formula  space group  case  functional  formation energy [eV]
K2Li2PuGa4Se10S4  P-1  neutral S vacancy, S-rich  ML-r2SCAN+rVV10  1.18
CuIn₅Sn₂(BO₃)₈  P1̄, #2  neutral O-site vacancy (V_{O}), O-rich  ML-DFT-r2SCAN  4.58
Ba₃NiTi₂O₉  P6₃/mmc, #194  neutral O-site vacancy (V_{O}), O-rich  ML-DFT-r2SCAN  1.24
Cu₂MgGeSe₄  Pmn2₁, #31  neutral Cu-site vacancy (V_{Cu}), Cu-rich  ML-DFT-r2SCAN  0.26
ZrTa3C4  Pm-3m  neutral Ta vacancy, Ta-rich  ML-DFT-r2SCAN  4.18
Zr2P  I4/mcm  neutral Zr vacancy, Zr-rich  ML-DFT-r2SCAN  3.27
Pd2AgH  Cmcm  neutral Ag vacancy, Ag-rich  ML-DFT-r2SCAN  0.88
Rh₃PtB₄  P2₁/m, #11  neutral B-site vacancy (V_{B}), B-rich  ML-DFT-r2SCAN  -0.11
EuAl₂S₄  Fddd, #70  neutral Al-site vacancy (V_{Al}), Al-rich  ML-DFT-r2SCAN  3.06
Hf2TiSnB4  R-3m  neutral Hf vacancy, Hf-rich  ML-DFT-r2SCAN  4.43
FeVO4  Cmcm  neutral O vacancy, O-rich  ML-r2SCAN+U  3.96
SbSiSe₃  R3̄, #148  neutral Se-site vacancy (V_{Se}), Se-rich  ML-r2SCAN+rVV10  1.94
CaPtGa6  P4/mmm  neutral Ga vacancy, Ga-rich  ML-DFT-r2SCAN  0.84
CrTi₂Se₄  C2/m, #12  neutral Se-site vacancy (V_{Se}), Se-rich  ML-DFT-r2SCAN  3.44
TiPd₅Zn₄  P4/mmm, #123  neutral Zn-site vacancy (V_{Zn}), Zn-rich  ML-DFT-r2SCAN  1.39
MgGeO₃  P1̄, #2  neutral Mg-site vacancy (V_{Mg}), Mg-rich  ML-DFT-r2SCAN  9.99
V₆MoRh₅  P2/m, #10  neutral Mo-site vacancy (v_{Mo}), Mo-rich  ML-DFT-r2SCAN  2.54
LaLu₃O₅  P3̄m1, #164  neutral O-site vacancy (V_{O}), O-rich  ML-DFT-r2SCAN  6.62
Y₇Zr₈TiN₁₆  P1̄, #2  neutral N-site vacancy (V_{N}), N-rich  ML-DFT-r2SCAN  3.92
La₂VS₅  C2/c, #15  neutral vanadium-site vacancy (v_{V}), V-rich  ML-DFT-r2SCAN  4.01
Ti(H2PO4)(PO4)  P21/c  neutral O vacancy, O-rich  ML-DFT-r2SCAN  3.61
ScGaSi  Cmcm  neutral Sc vacancy, Sc-rich  ML-DFT-r2SCAN  2.98
BaTh₃FeGe₈  P2₁/c, #14  neutral Ge-site vacancy (V_{Ge}), Ge-rich  ML-DFT-r2SCAN  0.85
CdPtYO₅  P1̄, #2  neutral O-site vacancy (V_{O}), O-rich  ML-DFT-r2SCAN  1.13